tetragonal NaMnP in P4/nmm by ML-r2SCAN meta-GGA -> vibrational free energy at 100 K 33.4 meV per atom
ZnLu2(AsO4)2(OH)2 in P-1, at 300 K by ML-r2SCAN+U -> volumetric specific heat at constant volume 2.46 MJ/(m³ K)
tetragonal Sr₂CaTaCuAgPd₂ in P4/mmm by ML-r2SCAN meta-GGA -> average imaginary part of the interband relative permittivity (800–2500 nm) 28.1
monoclinic Ti₂SiS₅ in C2/m by ML-r2SCAN+rVV10 -> volume per atom 19.8 Å3/atom
tetragonal Ba₂Hg₄GaSn₃ in P4̄m2 by ML-r2SCAN meta-GGA -> interband part of Im ε(ω) at a photon energy of 3 eV 14.3
Cu₃Au(111)/GeO₂(101) (rutile type) by ML-r2SCAN+rVV10 (remark: this method failed a lab check) -> wetting angle 102 °
monoclinic InCaVF₆ in Pm, T/K = 300 by ML-r2SCAN+U -> median heat-carrier speed 1.60 km s⁻¹
trigonal La₃Co₃Al₂SnO₁₄ in P321 by ML-r2SCAN meta-GGA -> widest phononic band gap 26 cm-1